CuPd$_{5}$V$_{4}$ (P4/m, No. 83)
functional: ML-PBEsol
modulus of rigidity: 87 GPa

Sn$_{2}$Ga$_{14}$In$_{13}$P$_{27}$ (R3, No. 146)
functional: ML-r2SCAN
modulus of rigidity: 40 GPa

PdLa$_{2}$O$_{5}$ (I4/m, No. 87)
functional: ML-r2SCAN
modulus of rigidity: 50 GPa

CuZr$_{2}$Hf (P4/mmm, No. 123)
functional: ML-r2SCAN
modulus of rigidity: 47 GPa

VScZnO$_{5}$ (C2/c, No. 15)
functional: ML-r2SCAN+U
modulus of rigidity: 42 GPa

ScNb2FeNi2P2Ru5 (Pm)
functional: ML-r2SCAN
modulus of rigidity: 105 GPa

Zn$_{2}$NbPd$_{3}$ (I4mm, No. 107)
functional: ML-r2SCAN
modulus of rigidity: 62 GPa

Ca2VPt4Zn3 (P-4m2)
functional: ML-r2SCAN
modulus of rigidity: 34 GPa